Approximate values from a learned model for materials that may not exist (not calculations).

When Be$_3$SiO$_4$ (C222, No. 21) (at T = 300 K) is calculated with ML-DFT (r2SCAN), the phonon frequency below which 90% of the heat is carried is 329 cm^-1.